At the ML-r²SCAN level, Ra5ScO6 in C2/m, no. 12 shows a bulk modulus B of 70 GPa. At the ML-r²SCAN level, the (001) Hf5S2 surface in C2/c, no. 15 shows a surface energy σ of 1.57 J/m². At the ML-r2SCAN with HSE06 band edges level, La vacancy in LaAcO2(O2) in Cm (in the growth that favours it most) (remark: further charges may be stable) shows a defect formation enthalpy with the Fermi energy at midgap of 0.54 eV. According to ML-r2SCAN with HSE06 band edges, a CoZn13 contact on c-BN(001) (remark: this method failed a lab check) has a Schottky barrier to the conduction band of 3.22 eV. At the ML-r2SCAN+rVV10 level, amorphous Hf66Ba34 oxide (remark: a learned potential made the glass) shows a mass density of 7.66 g/cm3. According to ML-r2SCAN+rVV10 with HSE06 band edges, a N atom occupying a Se lattice site (N_Se) in CsTmCdSe3 in Cmcm, no. 63 (remark: further charges may be stable; 4f levels left out) has a (+1/0) CTL above the VBM of 0.31 eV. According to ML-r²SCAN, a neutral Y vacancy (V_Y) in Y5RuAu4 in R32, no. 155 (yttrium-rich environment) has a defect formation energy of 2.44 eV. According to ML-r2SCAN+rVV10 with HSE06 band edges, silicon nitride (0001) (α-silicon nitride type) with a thallium(0001) overlayer has a Schottky barrier to the conduction band of 3.87 eV.